Rough figures, taken from calculations and perturbed at random

beta-Si3N4 in P63/m, B_Si-Mg_Si pair / approximate HSE06 / binding energy (positive if they attract) (B_Si(-1) + Mg_Si(-1) → B_Si–Mg_Si(-2)): 0.66 eV
Y2O3, Fe(Y) diffusing via V(Y) in charge state -3, bixbyite, unpaired electrons: 5 / approximate HSE06 / energy barrier for diffusion (excluding formation) (in all three dimensions): 2.51 eV
SiO2 in P3221, vacancy-mediated nitrogen diffusion, α-quartz, on O's site, paired with a vacancy of O, charge -1 / approximate r2SCAN (remark: At the highest saddle the closed shell isn't the lowest electronic state) / diffusion barrier (along [0 0 1]): 5.03 eV
rhombohedral perovskite LaAlO3, Mg on the Al site / approximate HSE06 / transition level above valence band (+1/0): 0.02 eV
α-Al2O3, Y atom occupying an Al site beside Si substituting for Al / approximate HSE06 / binding energy (positive if they attract) (Si_Al(+1) + Y_Al(0) → Si_Al–Y_Al(+1)): -0.08 eV
tetragonal SnO, O monovacancy directly beside substitutional Ga on the Sn site / approximate HSE06 / +1/-1 thermodynamic level (from VBM): 0.53 eV
hafnon (HfSiO4), N-on-O substitution paired with the N_O substitutional defect at nearest-neighbour distance / approximate HSE06 (remark: the host may rearrange around N_O–N_O(+3)) / binding energy of the +3 complex: 4.28 eV
InGaZnO4 in P2/m, Ga_Zn-W_In complex, an ordered alloy / approximate HSE06 / energy lowering upon pairing, Ga_Zn(+1) + W_In(+2) → Ga_Zn–W_In(+3): -0.75 eV
garnet Y3Al5O12, +1 state of Li on interstitial sites / approximate r2SCAN / long-range migration barrier (in all three dimensions): 0.54 eV
zinc-blende InP, P substituting for In paired with substitutional Zn on the In sublattice / approximate HSE06 / binding energy, neutral complex from neutral partners: 1.83 eV
hexagonal La2O3, Sr_La-Sr_La pair / approximate HSE06 (remark: the host may rearrange around Sr_La–Sr_La(+1); a lower state of Sr_La–Sr_La(+1) may be missing; the host may rearrange around Sr_La(+1)) / reaction energy gain for Sr_La(0) + Sr_La(+1) → Sr_La–Sr_La(+1): 1.55 eV
Hf0.5Zr0.5O2 in hafnia's polar orthorhombic form, with Hf and Zr in alternate (001) planes, La_Hf-Sr_Hf complex / approximate HSE06 (remark: the host may rearrange around La_Hf–Sr_Hf(+1); the host may rearrange around Sr_Hf(+1)) / energy lowering upon pairing, La_Hf(0) + Sr_Hf(+1) → La_Hf–Sr_Hf(+1): 0.12 eV
monoclinic ZrO2 in P21/c, single Sc atom replacing Zr and one Cl atom in place of a host O atom side by side / approximate HSE06 (remark: the host may rearrange around Cl_O–Sc_Zr(+4); the host may rearrange around Cl_O(+3); the host may rearrange around Sc_Zr(+1)) / binding energy for Cl_O(+3) + Sc_Zr(+1) → Cl_O–Sc_Zr(+4): 1.14 eV
4H-SiC in P63mc, C on Si's site next to a vacancy of Si / approximate HSE06 (remark: C_Si–v_Si can rearrange into a lower defect; v_Si(-4) may not be converged; v_Si can rearrange into a lower defect) / binding energy with the Fermi level at the conduction band's bottom: 0.34 eV
Ag in Fm-3m, Ni_Ag-V_Ag pair, fcc / approximate r2SCAN / diffusion barrier (in all three dimensions): 0.84 eV
beta-Ga2O3 in C2/m, Be occupying one Ga site immediately neighbouring the Be_Ga substitutional defect / approximate HSE06 / binding energy (positive if they attract) (Fermi level at mid-gap): -0.23 eV